Surrogate-model predictions

| Formula | Space group | Case | Method | Result |
|---|---|---|---|---|
| zirconium oxide ZrO2 | P21/c | vanadium interstitial migration, monoclinic, +1 charge state | estimated r²SCAN | migration barrier 2.53 eV |
| α-Al2O3 | - | Te on the O site paired with a O vacancy in the -2 charge state | ML-estimated r2SCAN | long-range migration barrier 5.05 eV |
| CaF2 | Fm-3m | Be migration by the interstitial mechanism, fluorite-type, charge +2 | ML-predicted r2SCAN | long-range migration barrier 1.37 eV |
| InGaZnO4 | - | -2 state of S interstitial, ordered crystalline | ML-estimated r2SCAN | activation energy for migration 1.16 eV |
| Y2O3 | - | S_O–V_O pair with charge +2, bixbyite | ML-estimated r2SCAN | energy barrier for diffusion (excluding formation) 1.87 eV |
| C | Fd-3m | Sb interstitial with charge -1, diamond-cubic | ML-predicted r2SCAN | migration enthalpy 6.14 eV |
| AlN | - | I substituting N and migrating via a N vacancy with charge +3, wurtzite | surrogate r2SCAN | long-range migration barrier 4.59 eV |
| GaAs | F-43m | 0 state of diffusing Be interstitials, zinc-blende | surrogate HSE06 | energy barrier for diffusion (excluding formation) 0.88 eV |
| HfZrO4 | Pc | interstitially diffusing Cr [+3], ordered ferroelectric | ML-estimated HSE06 | rate-limiting migration barrier 2.69 eV |
| bixbyite In2O3 | - | diffusing Zr interstitials carrying total charge +2 | ML-predicted r2SCAN | diffusion barrier 1.92 eV |
| fcc Al | - | H_Al-V_Al pair | estimated r2SCAN | migration barrier 0.75 eV |
| TiO2 | P42/mnm | vacancy-assisted Ni on Ti sites (with V_Ti) in charge state +2, rutile | ML-r2SCAN | rate-limiting migration barrier 1.96 eV |